Values estimated by a neural network for possibly hypothetical materials (not simulated directly).

[ML-r2SCAN meta-GGA] Ac4GeO8 [C2/m]: maximum phonon frequency = 684 1/cm
[ML-r2SCAN meta-GGA] Hf2Ag5Sn3C3F37 [P-1]: maximum phonon frequency = 1270 1/cm